Machine-learned estimates follow: all values approximate what the named method would give, and none is a calculation or measurement. Some random noise has been added.

The value we adopt for the ML-predicted HSE06 binding energy (cost of moving the two defects far apart, all species neutral) of a pair of adjacent defects in Hf0.5Zr0.5O2 in hafnia's polar orthorhombic form, with Hf and Zr in alternate (001) planes comprising Li on the Zr sublattice and the P_O substitutional defect is 5.4 eV.
Note that the ML-predicted HSE06 binding energy (separated minus paired, all defects neutral) for substitutional Y directly beside substitutional Co in silicon is 1.7 eV.
The short answer is that the ML-predicted HSE06 pairwise binding energy for Mn at a site normally held by Ga and an interstitial Co atom side by side in InGaAs2 (remark: all defects neutral) is 1.01 eV.
Note on the Rh(111)/zabuyelite-type Li2CO3(001) interface after the addition of 6.1 O atoms per square nanometre (remark: not checked against measurements): interfacial work of separation with ML-predicted r2SCAN is 0.30 J/m2.
Note that the ML-predicted HSE06 pair binding energy for an extra Al atom on the monolayer as a nearest neighbour of substitutional Te on the Se site in monolayer WSe2 (remark: all defects neutral) is 0.5 eV.
The ML-predicted r2SCAN prediction for the bulk-to-interface segregation energy of Zn at an interstitial site at the buried interface of NiAs2 (relaxed from COD 9012572)-covered Si(001) (remark: an idealized interface) is -2.1 eV.
For one Pt atom in an interstitial position at the SiGe(001) face beneath a layer of Gd (remark: an idealized interface), we find the ML-predicted r2SCAN segregation energy (energy change on moving the dopant from inside the semiconductor to its most stable interface site) to be about -4.42 eV.
We consider a complex of an extra Ni atom between lattice sites and the Cu-on-Si substitution at nearest-neighbour separation in SiGe, for which the ML-predicted HSE06 neutral-state binding energy is 1.8 eV.
The work of separation (relaxed separated slabs minus the joined interface, per unit area, with the impurity on its preferred side) for the W(110)/AlF3(01-12) (rhombohedral trifluoride structure) interface after the addition of N at an areal density of 12.5 nm^-2 (remark: this method failed a lab check: a work of adhesion's change between two substrates), according to ML-predicted r2SCAN+rVV10, is 0.65 J/m².
In this work, the association energy (energy released on pairing, with all species neutral) for an extra Cl atom between lattice sites with the Zr_i defect as its nearest neighbour in bulk 2H-WSe2 at the ML-predicted HSE06 level is about 1.7 eV.
In the ML-predicted HSE06 description of Br on the As sublattice and Zn substituting for Ga in adjacent positions in the InGaAs2 lattice, the defect-pair binding energy (all species neutral, positive for attraction) is 1.61 eV.
The ML-predicted HSE06 data give the binding energy of the added interstitial for a complex of one vacancy and four Te on adjoining lattice sites in Si after capturing one Zn atom in an interstitial position (remark: all defects neutral) as about 0.4 eV.
As for an extra vanadium atom between lattice sites with B on the Sn sublattice as its nearest neighbour in litharge-type SnO, the defect-pair binding energy (all species neutral, positive for attraction) with ML-predicted HSE06 comes out at -0.1 eV.
Note on the Na interstitial added to the vacancy-dopant cluster B3V in Si (Fd-3m): trap binding energy (last interstitial only, all species neutral, positive if trapped) with ML-predicted HSE06 is about 3.6 eV.
